tetragonal V2Co2GaSb (I-42d); ML-DFT-HSE06; predicted band gap 1.15 eV
Na2Cu2MgZnTe4 (Pm); ML-HSE06+D3; predicted band gap 1.61 eV
rhombohedral RbSeBr3 (R3m); ML-DFT-HSE06; predicted band gap 2.03 eV
cubic Fr2TlInF6 (Fm-3m); ML-DFT-HSE06; predicted band gap 5.43 eV
triclinic Li2OsO4 (P-1); ML-DFT-HSE06; predicted band gap 1.90 eV
Mn2P4O13 (P21/c); ML-G0W0 with spin-orbit coupling; predicted band gap 4.05 eV
orthorhombic ordered Ba2BeAs1.75P0.25 (Pca2_1); ML-DD-RSH-CAM with spin-orbit coupling; predicted band gap 1.24 eV
hexagonal LaMnNi2 (P6_3/mmc); ML-DFT-HSE06; predicted band gap 0.00 eV
Sc2VTe5 (C2/m); ML-DFT-HSE06; predicted band gap 0.00 eV
As3F8 (Pc); ML-DFT-HSE06; predicted band gap 6.05 eV
CsAuBr2Cl (I4/mmm); ML-DFT-HSE06; predicted band gap 0.82 eV
orthorhombic BaNa4AlSb3 (Pnnm); ML-DFT-HSE06; predicted band gap 1.18 eV
triclinic KP5PdSe4S10 (P-1); ML-DFT-HSE06; predicted band gap 2.23 eV
orthorhombic CoSmGaO4 (Imma); ML-DFT-HSE06 (remark: 4f levels left out); predicted band gap 3.21 eV
GdTmN2 (Pmc21); ML-DFT-HSE06 (remark: 4f levels left out); predicted band gap 1.42 eV
monoclinic B7SbP6 (C2); ML-DFT-HSE06; predicted band gap 1.69 eV